Surrogate-model predictions

formula, method, remark, result
fcc Ni(100) deposited on hexagonal Ti(10-10), estimated r2SCAN+rVV10, -, work of separation per unit area 5.62 J/m2
tetragonal CrO2(100) deposited on bcc Ta(110), estimated r2SCAN+rVV10, -, work of separation per unit area 3.93 J/m2
orthorhombic YAlO3(100) deposited on rhombohedral AlF3(01-12), estimated r2SCAN+rVV10, -, work of separation per unit area 1.66 J/m2
Cc Cu2GeS3(010) on P63/mmc BN(0001), estimated r2SCAN+rVV10, -, work of separation per unit area 0.27 J/m2
tetragonal TaTe4(110) deposited on cubic GaP(110), estimated r2SCAN+rVV10, this method failed a lab check: work of separation, work of separation per unit area 0.54 J/m2
R-3m LaCuO2(01-12) on C2/m AlNbO4(001), estimated r2SCAN+rVV10, -, work of separation per unit area 1.32 J/m2
tetragonal TaO2(100) deposited on orthorhombic TiGe2(001), estimated r2SCAN+rVV10, -, work of separation per unit area 1.67 J/m2
tetragonal CaHCl(001) deposited on chalcopyrite MgGeP2(001), estimated r2SCAN+rVV10, -, work of separation per unit area 0.25 J/m2
I41/amd Sn(110) on P63/mmc Ti3Al(0001), estimated r2SCAN+rVV10, -, work of separation per unit area 2.59 J/m2
cubic NdB6(111) deposited on B2 VTc(100), estimated r2SCAN+rVV10, -, work of separation per unit area 3.65 J/m2
Fm-3m Ag(111) on Fd-3m Ge(110), estimated r2SCAN+rVV10, this method failed a lab check: work of separation, work of separation per unit area 1.75 J/m2
orthorhombic CaAg(010) deposited on orthorhombic PtSi(100), estimated r2SCAN+rVV10, -, work of separation per unit area 2.47 J/m2
orthorhombic ZrSi(010) deposited on bcc Ta(110), estimated r2SCAN+rVV10, -, work of separation per unit area 4.73 J/m2
cubic Cu3VS4(110) deposited on hexagonal AlN(11-20), estimated r2SCAN+rVV10, -, work of separation per unit area 1.06 J/m2
rhombohedral Pt2Te3(0001) deposited on cubic RuAl(100), estimated r2SCAN+rVV10, -, work of separation per unit area 2.52 J/m2
L10 MnPt(101) deposited on monoclinic SrAl4O7(100), estimated r2SCAN+rVV10, this method failed a lab check: work of separation, work of separation per unit area 0.88 J/m2
cubic LaNi2(111) deposited on orthorhombic CsO(010), estimated r2SCAN+rVV10, this method failed a lab check: work of separation, work of separation per unit area 0.88 J/m2
Pm-3m LaCd(100) on R-3m KYS2(10-14), estimated r2SCAN+rVV10, this method failed a lab check: work of separation, work of separation per unit area 0.86 J/m2
orthorhombic RbO(013) deposited on cubic RbF(100), estimated r2SCAN+rVV10, -, work of separation per unit area 0.16 J/m2
tetragonal Ti4O5(001) deposited on tetragonal V5Si3(100), estimated r2SCAN+rVV10, -, work of separation per unit area 3.29 J/m2
P6222 NbSi2(0001) on C2/m MgV2O6(001), estimated r2SCAN+rVV10, this method failed a lab check: work of separation, work of separation per unit area 1.34 J/m2
CsCl-type NdCd(110) deposited on monoclinic MgGeO3(110), estimated r2SCAN+rVV10, this method failed a lab check: work of separation, work of separation per unit area 1.45 J/m2
tetragonal CuAu(101) deposited on L12 NbIr3(100), estimated r2SCAN+rVV10, -, work of separation per unit area 3.86 J/m2
Fe(110) on Pd2Si(11−21) (Fe2P structure), estimated r2SCAN+rVV10, "this method has passed no lab check, and failed one on pairs that react", interface separation energy 3.89 J/m2